Estimates for ideal, clean interfaces

compound	method	remark	result
film of LiC(011) on Cs2ZrCl6(110)	ML-predicted r2SCAN+rVV10	-	work of separation per unit area 0.22 J m⁻²
film of LaSn3(111) on WC(11-20)	ML-predicted r2SCAN+rVV10	-	work of separation per unit area 2.78 J m⁻²
Im-3m W(110) on P63/mmc Li3P(10-10)	ML-predicted r2SCAN+rVV10	this method failed a lab check: work of separation	work of separation per unit area 1.75 J m⁻²
Be(0001) on a lithium niobate-structured LiTaO3(10−10) substrate	ML-predicted r2SCAN+rVV10	this method failed a lab check: a work of adhesion's change between two substrates	interface separation energy 0.88 J m⁻²